# Estimates from a network trained on simulations for materials that may not exist

Formula, Space group, Functional, m_h [m_e]
orthorhombic Y4Eu2Sr3As6Se20, #63, ML-r2SCAN+rVV10, 16
monoclinic PPb8SBr12, #12, ML-r2SCAN+rVV10, 2.2